* MgZnSeS in Pna21, (100) surface, from the bulk band edges: ML-r²SCAN+rVV10 ionization potential 6.43 eV
* Cl3NPr4Te3 in P6_3mc, (10-10) surface plane, from the bulk band edges: ML-DFT (r2SCAN) (remark: 4f levels left out) ionization potential 5.29 eV
* BaSb2Th in R-3m, (01-12) surface plane, from the bulk band edges: ML-r²SCAN+rVV10 ionization potential 3.99 eV
* LaAgGaTaO6 in P21, (10-2) surface, from the bulk band edges: ML-DFT (r2SCAN) ionization potential 5.96 eV
* C12H10Br2Te in I4_1, (310) surface plane, from the bulk band edges: ML-hybrid DFT (HSE06) ionization potential 6.05 eV
* β-ClNZr, (0001) surface plane, from the bulk band edges: ML-hybrid DFT (HSE06) ionization potential 7.24 eV
* AsN3Zn2 in Cmc2_1, (010) surface plane, from the bulk band edges: ML-hybrid DFT (HSE06) ionization potential 6.51 eV
* AgI5S6 in Cmcm, (110) surface plane, from the bulk band edges: ML-hybrid DFT (HSE06) ionization potential 6.02 eV
* Cr2CuFeO8 in C2/m, (001) surface plane, from the bulk band edges: ML-hybrid DFT (HSE06) ionization potential 6.65 eV
* CaGa2Se4 in Fddd, (111) surface plane, from the bulk band edges: ML-DFT (r2SCAN) ionization potential 6.00 eV
* RaSe3Si in Pnma, (100) surface plane, from the bulk band edges: ML-r²SCAN+rVV10 ionization potential 5.49 eV
* Mn2Nb2O7 in C2/m, (110) surface plane, from the bulk band edges: ML-r²SCAN+U ionization potential 6.52 eV
* CNNaS in P-42m, (001) surface plane, from the bulk band edges: ML-DFT (r2SCAN) ionization potential 6.32 eV
* Na2HgF4 in I41/amd, (116) surface, from the bulk band edges: ML-r²SCAN+rVV10 ionization potential 6.97 eV
* Na6O2PSe6V in P-1, (010) surface plane, from the bulk band edges: ML-hybrid DFT (HSE06) ionization potential 5.27 eV
* Sc2C2O7 in P21/c, (010) surface, from the bulk band edges: ML-hybrid DFT (HSE06) ionization potential 8.72 eV
* AgUF6 in R-3, (01-12) surface, from the bulk band edges: ML-r²SCAN+U ionization potential 7.42 eV
* Ga2MgN4Si in I-42m, (101) surface plane, from the bulk band edges: ML-hybrid DFT (HSE06) ionization potential 6.07 eV
* AlB3CaO7 in Cmme, (110) surface plane, from the bulk band edges: ML-DFT (r2SCAN) ionization potential 8.07 eV
* Ca4O5Zn in R-3m, (0001) surface plane, from the bulk band edges: ML-DFT (r2SCAN) ionization potential 5.47 eV
* O4OsY in P2_1/c, (011) surface plane, from the bulk band edges: ML-hybrid DFT (HSE06) ionization potential 6.59 eV
* AgP2S6Sb in P-1, (111) surface plane, from the bulk band edges: ML-hybrid DFT (HSE06) ionization potential 6.25 eV
* Li3Se4Ta in I-43m, (110) surface plane, from the bulk band edges: ML-r²SCAN+rVV10 ionization potential 5.31 eV
* Ni2ScSbO6 in R3, (01-12) surface, from the bulk band edges: ML-hybrid DFT (HSE06) ionization potential 7.00 eV
* InNa5O4 in Pbca, (001) surface plane, from the bulk band edges: ML-hybrid DFT (HSE06) ionization potential 4.52 eV
* AlInO7Zn4 in C2/c, (101) surface plane, from the bulk band edges: ML-DFT (r2SCAN) ionization potential 6.25 eV
* Ba3HfO9Ti2 in P-3m1, (0001) surface plane, from the bulk band edges: ML-DFT (r2SCAN) ionization potential 4.12 eV
* SrTeS3 in Pnma, (011) surface, from the bulk band edges: ML-hybrid DFT (HSE06) ionization potential 5.58 eV
* Li5MoO5 in C2/m, (001) surface plane, from the bulk band edges: ML-r²SCAN+U ionization potential 2.76 eV
* MgI2 in P-3m1, (01-13) surface, from the bulk band edges: ML-r²SCAN+U+rVV10 ionization potential 6.72 eV
* CuGa2PS2 in I-4m2, (100) surface plane, from the bulk band edges: ML-hybrid DFT (HSE06) ionization potential 5.55 eV
* Al2GeSe in I-42d, (001) surface plane, from the bulk band edges: ML-DFT (r2SCAN) ionization potential 5.58 eV